Surrogate-model predictions

[ML-r2SCAN meta-GGA] MgO (magnesium oxide) [#225], Sn_i diffusion, rock-salt, charge state 0: migration barrier = 0.87 eV
[estimated HSE06 hybrid DFT] monoclinic hafnium oxide [#14], Ca dopant on a Hf site adjacent to interstitial vanadium: binding energy (positive if they attract) (Fermi level at the host's own trapped hole's level) = 0.42 eV
[ML-predicted HSE06 hybrid DFT] alpha-Al2O3 [R-3c], S on O's site next to a vacancy of O: binding energy (positive if they attract) (between neutral defects) = 0.42 eV
[surrogate HSE06 hybrid DFT] ZrO2 (zirconia) [#137], Zn_i diffusion, tetragonal, charge state +2: migration barrier = 1.1 eV
[ML-estimated HSE06 hybrid DFT] In2O3 [Ia-3], As migration by the interstitial mechanism, bixbyite, charge -1: migration barrier = 1.39 eV
[ML-predicted HSE06 hybrid DFT] C [Fd-3m], P on C's site next to interstitial N: binding energy (positive if they attract) (P_C(+1) + N_i(-1) → P_C–N_i(0)) = 1.84 eV
[surrogate HSE06 hybrid DFT] AlAs (aluminum arsenide) [#216], Sb_i diffusion, zinc-blende, charge state 0: migration barrier = 1.04 eV
[estimated HSE06 hybrid DFT] Y2O3 (yttrium oxide) [#206], O-vacancy-assisted migration of O-site Cl, bixbyite, charge state +1: migration barrier = 2.95 eV